Rough figures, taken from calculations and perturbed at random.

Approximate HSE06 hybrid DFT association energy for Fermi level at the host's own trapped hole's level (energy released on pairing) for O-site C next to Hf-site Sn (CO–SnHf) in monoclinic hafnia (remark: the host may rearrange around C_O–Sn_Hf(+6); C_O–Sn_Hf(+6) may not be converged; the host may rearrange around C_O(+6); C_O(+6) may not be converged): about -0.44 eV.
The table lists the approximate HSE06 hybrid DFT transition level ε(2+/0) measured down from the CBM for C on Si's site next to a vacancy of O in alpha-quartz SiO2 (P3221) (remark: C_Si–v_O(+2) may not be converged; C_Si–v_O(0) may not be converged; C_Si–v_O(0) has rearranged away from the named sites) as 4.10 eV.
The metastable transition level ε(+/0) measured from the VBM that approximate r2SCAN meta-GGA assigns to Al on Zn's site next to Al on Zn's site in ZnTe (F-43m) is about 0.8 eV.
The approximate PBE0 value of the association energy for (C_O-Zn_In)³⁺ from C_O⁴⁺ + Zn_In⁻ (energy released on pairing) for C on O's site next to Zn on In's site in bixbyite In2O3 (Ia-3) (remark: the host may rearrange around C_O(+4)) is 2.7 eV.
Based on approximate HSE06 hybrid DFT, the interfacial segregation energy (Si bulk reference) for nitrogen substituted for germanium or silicon at the interface of Si₀.₅Ge₀.₅ grown on Si(111) (sheet concentration of 1.95×10¹⁴ atoms/cm²) (remark: another sort of site lies lower; the alloy is an ordered stand-in) is estimated at about -0.2 eV.
With the approximate HSE06 + spin-orbit coupling functional, the valence band discontinuity ΔEv (positive if higher in AlAs₀.₅P₀.₁₂₅Sb₀.₃₇₅) for the AlAs₀.₅P₀.₁₂₅Sb₀.₃₇₅–In₀.₂₅Ga₀.₇₅As heterointerface on a (001) In₀.₂₅Ga₀.₇₅As substrate works out to 0.02 eV.
We consider C in place of As at the interface of Al0.25Ga0.75As on GaAs(001) (1.56×10¹⁴ per cm²), for which the approximate HSE06 hybrid DFT impurity segregation energy (interface minus bulk GaAs) is -0.17 eV.
[approximate r2SCAN+rVV10] The work of separation for nickel monoboride (111) grown on gallium phosphide (110) (remark: this method failed a lab check: work of separation) is about 1.48 J m-2.
If approximate r2SCAN+rVV10 with HSE06 band edges is used for HfSSe on WSSe (remark: this method failed a lab check: barrier for holes), the resulting valence band discontinuity ΔEv (positive if higher in WSSe) is about 0.9 eV.
Using approximate HSE06 + spin-orbit coupling, we find that the segregation energy ΔE_seg vs. bulk for Ga substituting for Si in the film (site 1, 2 Ge and 2 Si neighbors) of the amorphous Ti₀.₅₀(Si,Ge)0.50/Si₀.₅Ge₀.₅ contact (sample 11) is about -0.89 eV.
Within approximate r2SCAN meta-GGA, the migration energy barrier along the [1 0 1] direction for Mn diffusing interstitially in monoclinic zirconium dioxide (P2₁/c, doubly positive, unpaired electrons: 3) (remark: If the spin changes on the way, to 5 unpaired electrons, the barrier in r2SCAN could be as low as 2.84 eV; If the spin changes on the way, to 5 unpaired electrons, the barrier in HSE06 could be as low as 2.46 eV) comes to 2.86 eV.
Next is Cl on O's site next to a vacancy of Zn in wurtzite ZnO (P63mc), where approximate HSE06 hybrid DFT puts the association energy for (Cl_O-Vac_Zn)⁰ from Cl_O⁺ + Vac_Zn⁻ (energy released on pairing) at 2.29 eV.
Going by approximate r2SCAN with HSE06 band edges, the hole injection barrier for a tungsten mononitride contact to AlGaN₂(0001̄) (remark: this method failed its lab check) should be about 1.47 eV.
Q: What is the approximate HSE06 hybrid DFT association energy for neutral defects (energy released on pairing) for C on Si's site next to Ge on Si's site in α-quartz SiO2 (P3221)? A: -0.4 eV.
